crystal, space group, theory, result
Ti5Pt2C4, R-3m, ML-r2SCAN, heat of formation -0.9 eV per atom
RbNb2PSe10, Pc, ML-HSEsol, low-frequency dielectric constant 10